Values estimated by a neural network for real and hypothetical materials (not first-principles results)

According to ML-r2SCAN meta-GGA, Cs$_{2}$GeAs$_{2}$O$_{6}$ (P-3m1, trigonal) (remark: without LO-TO splitting) has an ω$_{max}$(Γ) of 818 cm⁻¹.

According to ML-PBEsol+U, Rh$_{3}$SrAg$_{2}$O$_{8}$ (Cm, monoclinic) (remark: without LO-TO splitting) has an ω$_{max}$(Γ) of 607 cm⁻¹.